Neural-network predictions for possibly hypothetical materials (not calculations)

Calculations on ghiaraite (CaCl2·4H2O) with ML-r²SCAN+rVV10 yield a hole effective mass of 5.2 m_e.
With ML-r²SCAN+U, we obtain for tetragonal Na3Ni2I7 (space group I4/mmm) a hole effective mass of 1.10 m_e.
With ML-r²SCAN, we obtain for trigonal KNaThF6 (space group P-3) a hole effective mass of 13.0 m_e.
Calculations on La3CrTi3O12 (space group Pm) with ML-r²SCAN yield a hole effective mass of 12.0 m_e.
With ML-r²SCAN+rVV10, we obtain for monoclinic Ba5As3H (space group P21) a hole effective mass of 1.04 m_e.
Calculations on hexagonal Ba2Te3O8 (space group P63mc) with ML-r²SCAN+U yield a hole effective mass of 5.9 m_e.
With ML-r²SCAN, we obtain for monoclinic TlGeS2 (space group P2/m) a hole effective mass of 0.75 m_e.
With ML-r²SCAN, we obtain for monoclinic Rb5IO6 (space group C2/m) a hole effective mass of 10.0 m_e.
Calculations on orthorhombic Cs3NaHf2Sb4 (space group Ibam) with ML-r²SCAN+rVV10 yield a hole effective mass of 0.70 m_e.
With ML-r²SCAN, we obtain for monoclinic Y2MnHoS6 (space group P21/c) a hole effective mass of 2.16 m_e.
With ML-r²SCAN+rVV10, we obtain for monoclinic Tl4SiSe4 (space group C2/c) a hole effective mass of 1.01 m_e.
Calculations on SiSn2Ge6S18 (space group P41) with ML-r²SCAN+rVV10 yield a hole effective mass of 4.3 m_e.
Calculations on rhombohedral CaMg3Br8 (space group R-3m) with ML-r²SCAN+U+rVV10 yield a hole effective mass of 1.75 m_e.
With ML-r²SCAN+U+rVV10, we obtain for triclinic NaRe6Br13 (space group P-1) a hole effective mass of 9.0 m_e.
Calculations on orthorhombic HfMg15CuSnS16O3 (space group Pnma) with ML-r²SCAN+rVV10 yield a hole effective mass of 5.5 m_e.
With ML-r²SCAN, averaged at 300 K, over all directions, we obtain for hexagonal ZnIn2Ga2O7 (space group P63mc) an average hole effective mass of 4.0 m_e.